Within ML-r2SCAN+rVV10 with HSE06 band edges, copper (111) on an aluminum fluoride (01−12) (rhombohedral trifluoride structure) substrate is found to have a Schottky barrier height for electrons of 2.0 eV. Within ML-r2SCAN+rVV10 with HSE06 band edges, titanium (0001) on a Pb-terminated lead titanate (100) (tetragonal perovskite structure) substrate is found to have a Schottky barrier height for electrons of 0.5 eV.